Estimates, from a fitted model

# ML-estimated lattice constant c [Å]; ML-estimated Debye characteristic temperature [K]; ML-estimated volume per atom [Å³]
Ca2Ni12P7 (P-6): 3.68 411 12.7
hexagonal Mo0.75W0.25O2 (P63/mmc): 6.9 523 10.8
trigonal DyIn3I12 (P3112): 11.9 106 43
Ni1.86Rh0.14B (P-62m): 5.0 489 9.2
tetragonal Os3Si (I-4): 5.3 324 13.5
tetragonal Sm2Zr2Ta2O3 (I4/mmm): 13.5 315 16.6
hexagonal GeAu2 (P63/mmc): 7.7 157 17.4
tetragonal Rb2SrV4O12 (P4/mmm): 6.5 313 17.6